Rough figures, taken from calculations and perturbed at random

approximate DFT-r2SCAN run on SnO2 [P42/mnm], P migration by the interstitial mechanism, rutile, charge +5 (remark: r2SCAN's barrier changed by +0.60 eV from the smaller supercell to the larger, so it may not be converged in the cell's size) finished: migration energy (Em) parallel to [0 0 1] = 1.61 eV
approximate DFT-r2SCAN run on corundum aluminium oxide, zirconium hopping between interstitial positions, net charge +4 (remark: 2 of the search's elastic bands or relaxations gave no result, which could hide a lower path) finished: migration barrier for 3D diffusion = 4.27 eV